Surrogate-model predictions

crystal, space group, system, method, remark, result
SiO2, P3221, "Ag migration by the interstitial mechanism, α-quartz, charge +2", ML-r²SCAN, -, migration barrier 0.2 eV
GaAs, -, Hf_{Ga}-O_{As}, surrogate HSE06, shallow levels aren't counted, transition level above valence band (+2/0) 0.43 eV
2H-WSe2, P6_3/mmc, As_{W}-V_{W}, surrogate HSE06, -, binding energy (positive if they attract) (As_W(-1) + v_W(-2) → As_W–v_W(-3)) -0.34 eV
GaP, -, Cl_{P}-N_{P}, ML-predicted HSE06, shallow levels aren't counted, transition level above valence band (+2/+1) 1.31 eV
baddeleyite (ZrO2), -, Al_{Zr}-In_{Zr}, ML-predicted HSE06, -, binding energy (positive if they attract) (Al_Zr(+1) + In_Zr(0) → Al_Zr–In_Zr(+1)) 1.46 eV
ordered Hf0.5Zr0.5O2, Pc, "Al_{Hf}-Se_{O}, ordered mixed crystal", ML-HSE06, shallow levels aren't counted, transition level above valence band (+1/-1) 2.2 eV
2H-WS2, -, N_{S}-Na_{W}, estimated HSE06, -, binding energy (positive if they attract) (between neutral defects) 0.9 eV
bixbyite In2O3, Ia-3, Ag_{In}-N_{O}, estimated HSE06, shallow levels aren't counted, transition level above valence band (+1/0) 2.34 eV
GaN, -, Ba_{Ga}-Li_{i}, ML-predicted HSE06, -, binding energy (positive if they attract) (between neutral defects) 3 eV
rhombohedral LaAlO3, R-3c, Na_{Al}-Si_{Al}, ML-HSE06, -, binding energy (positive if they attract) (Na_Al(-1) + Si_Al(+1) → Na_Al–Si_Al(0)) 0.46 eV
C, Fd-3m, interstitial C next to interstitial N, surrogate HSE06, shallow levels aren't counted, transition level below conduction band (+1/0) 3.77 eV
ZnSe, F-43m, "Sc migration by the interstitial mechanism, zinc-blende, charge +3", ML-predicted r²SCAN, -, migration barrier 1.33 eV
InGaZnO4, P2/m, "interstitial Fe next to interstitial In, an ordered alloy", surrogate HSE06, -, binding energy (positive if they attract) (Fermi level at the valence band's top) -2.24 eV
HfO2, Pca2_1, "Au interstitial migration, polar orthorhombic, 2+ charge state", ML-estimated HSE06, -, migration barrier 1.82 eV
BN, F-43m, Ti on B's site next to interstitial Be, estimated HSE06, -, binding energy (positive if they attract) (Ti_B(0) + Be_i(+1) → Ti_B–Be_i(+1)) 2.14 eV
AlAs, -, Co_{i}-K_{i}, ML-predicted HSE06, shallow levels aren't counted, transition level above valence band (+1/0) 2.05 eV